Machine-learning estimates, not calculations

formula	symmetry	case	method	remark	result
α-quartz SiO2	-	substitutional Fe on the Si site adjacent to substitutional S on the O site (Fe_Si–S_O)	ML-HSE06	shallow levels aren't counted	ε(-/0) − E_v 3.51 eV
cubic BN	-	B vacancy adjacent to a vanadium interstitial defect	ML-HSE06	shallow levels aren't counted	ε(0/+) − E_v 2.17 eV
monoclinic HfO2	P21/c	P on O's site next to a vacancy of Hf	surrogate HSE06	-	E_bind for neutral defects (energy released on pairing) 7.14 eV
hexagonal La2O3	#164	C interstitial defect adjacent to a F interstitial defect (C_i–F_i)	surrogate HSE06	shallow levels aren't counted	ε(3-/-) − E_v 3.78 eV
bixbyite Sc2O3	-	migration of the La interstitial, +3 charge state	ML-predicted HSE06	-	migration barrier 2.27 eV
monoclinic ZrO2	#14	substitutional P on the O site adjacent to the O vacancy (P_O–V_O)	surrogate HSE06	shallow levels aren't counted	ε(7+/8+) − E_v 0 eV
4H-SiC	-	substitutional Se on the Si site adjacent to the C vacancy (Se_Si–V_C)	ML-HSE06	shallow levels aren't counted	ε(0/+) − E_v 1.6 eV
CuAu-I ordered InGaAs2	P-4m2	Br on As's site next to interstitial Na, an ordered alloy	ML-estimated HSE06	-	E_bind for (Br_As–Na_i)⁺ formed from Br_As²⁺ + Na_i⁺ + 2 e⁻ (energy released on pairing) -0.23 eV
β-Ga2O3	-	diffusion of Ga-site Sb via Ga vacancies, -1 charge state	estimated HSE06	-	migration barrier 3.09 eV
zinc-blende GaAs	F-43m	W on Ga's site next to interstitial F	ML-predicted HSE06	-	E_bind for (W_Ga–F_i)⁻ formed from W_Ga⁰ + F_i⁻ (energy released on pairing) 0.35 eV
θ-Al2O3	-	diffusion of Al-site Lu via Al vacancies, -3 charge state	ML-r²SCAN	-	migration barrier 2.78 eV
zinc-blende InP	F-43m	Na on In's site next to Si on P's site	ML-HSE06	shallow levels aren't counted	ε(3-/2-) − E_v 1.24 eV
ZnTe	F-43m	F migration by the vacancy mechanism, zinc-blende, on Te's site, paired with a vacancy of Te, charge -1	ML-estimated HSE06	-	migration barrier 2.05 eV
tungstenite (WS2)	#194	substitutional Cl on the S site adjacent to the W vacancy (Cl_S–V_W)	ML-estimated HSE06	-	E_bind for (Cl_S–V_W)⁰ formed from Cl_S⁺ + V_W⁻ (energy released on pairing) 1.78 eV
rutile TiO2	-	Be interstitial defect adjacent to a H interstitial defect (Be_i–H_i)	ML-HSE06	-	E_bind for (Be_i–H_i)⁺ formed from Be_i⁺ + H_i⁰ (energy released on pairing) 0.09 eV
zinc-blende SiGe	-	substitutional B on the Si site adjacent to substitutional Be on the Si site (B_Si–Be_Si), an ordered alloy	ML-predicted HSE06	-	E_bind for (B_Si–Be_Si)³⁻ formed from B_Si⁻ + Be_Si²⁻ (energy released on pairing) -0.69 eV
2H-WSe2	#194	substitutional C on the W site adjacent to substitutional Cu on the W site (C_W–Cu_W)	ML-predicted HSE06	shallow levels aren't counted	ε(3-/2-) − E_v 1.2 eV
orthorhombic YF3	-	diffusion of F-site O via F vacancies, -2 charge state	ML-estimated r²SCAN	-	migration barrier 1.43 eV
zinc-blende ZnSe	-	diffusion of Zn-site Ag via Zn vacancies, -1 charge state	estimated HSE06	-	migration barrier 1.44 eV
antiferrodistortive SrTiO3	-	substitutional Cu on the Ti site adjacent to substitutional Sc on the Sr site (Cu_Ti–Sc_Sr)	ML-HSE06	shallow levels aren't counted	E_c − ε(-/0) 2.01 eV
fluorite-type CaF2	-	migration of the K interstitial, +1 charge state	surrogate r²SCAN	-	migration barrier 1.84 eV
cubic Y2O3	#206	O vacancy adjacent to a Cu interstitial defect (V_O–Cu_i)	ML-predicted HSE06	shallow levels aren't counted	ε(2+/3+) − E_v 2.74 eV
diamond cubic Si	-	substitutional B adjacent to substitutional Cd (B_Si–Cd_Si)	ML-estimated HSE06	shallow levels aren't counted	ε(2-/-) − E_v 0.95 eV
rutile SnO2	P42/mnm	Be on Sn's site next to interstitial Na	ML-HSE06	-	E_bind for E_F = E_v + E_g/2 (energy released on pairing) 1.62 eV